Surrogate-model predictions

Within estimated HSE, Ta on Al's site next to interstitial N in alpha-Al2O3 in R-3c is found to have a binding energy (positive if they attract) (Ta_Al(-2) + N_i(-1) → Ta_Al–N_i(-3)) of 0.33 eV.
Substitutional carbon on the oxygen site neighboring substitutional antimony on the gallium site (C_O–Sb_Ga) in monoclinic gallium sesquioxide was studied in estimated HSE, where its binding energy (positive if they attract) (C_O(0) + Sb_Ga(+2) → C_O–Sb_Ga(+2)) equals 0.65 eV.
Within estimated HSE, substitutional aluminum on the zirconium site neighboring substitutional zinc on the zirconium site (Al_Zr–Zn_Zr) in ordered Hf0.5Zr0.5O2 in Pc, monoclinic (ordered arrangement of the alloy atoms) is found to have a binding energy (positive if they attract) (Al_Zr(0) + Zn_Zr(+1) → Al_Zr–Zn_Zr(+1)) of 1.17 eV.
Within ML-estimated HSE, substitutional iron on the hafnium site neighboring substitutional strontium on the hafnium site (Fe_Hf–Sr_Hf) in monoclinic hafnium(IV) oxide is found to have a binding energy (positive if they attract) (Fermi level at the host's own trapped hole's level) of 0.04 eV.
Substitutional arsenic on the oxygen site neighboring lithium at an interstitial site (As_O–Li_i) in α-quartz silicon(IV) oxide in P3221, trigonal was studied in ML-estimated HSE, where its binding energy (positive if they attract) (between neutral defects) equals 5.06 eV.
C on O's site next to P on Zr's site in monoclinic ZrO2 in P21/c was studied in ML-predicted HSE, where its binding energy (positive if they attract) (C_O(+4) + P_Zr(+1) → C_O–P_Zr(+5)) equals 2.12 eV.
Within surrogate HSE, substitutional carbon on the indium site neighboring substitutional manganese on the indium site (C_In–Mn_In) in indium monophosphide is found to have a binding energy (positive if they attract) (between neutral defects) of 1.25 eV.
Within ML-HSE, substitutional molybdenum on the zinc site neighboring hydrogen at an interstitial site (Mo_Zn–H_i) in zinc monoxide is found to have a binding energy (positive if they attract) (Mo_Zn(+2) + H_i(+1) → Mo_Zn–H_i(+3)) of -1 eV.
Within ML-HSE, Zr on In's site next to interstitial K in bixbyite In2O3 in Ia-3 is found to have a binding energy (positive if they attract) (Fermi level at the host's own trapped hole's level) of -0.3 eV.
Substitutional germanium on the carbon site neighboring a carbon vacancy (Ge_C–V_C) in 4H-carborundum was studied in ML-predicted HSE, where its binding energy (positive if they attract) (Fermi level at the conduction band's bottom) equals 1.33 eV.
A germanium vacancy neighboring sodium at an interstitial site (V_Ge–Na_i) in zinc-blende Si0.5Ge0.5 (ordered arrangement of the alloy atoms) was studied in ML-predicted HSE, where its binding energy (positive if they attract) (v_Ge(-1) + Na_i(+1) → v_Ge–Na_i(0)) equals 1.03 eV.
Within estimated HSE, carbon at an interstitial site neighboring a silicon self-interstitial (C_i–Si_i) in elemental silicon is found to have a binding energy (positive if they attract) (C_i(0) + Si_i(0) → C_i–Si_i(0)) of 3.27 eV.